Output of a DFT surrogate for known or invented materials

Cs2NaGaCl6 (Fm-3m) by ML-r2SCAN -> ε(0) 6.48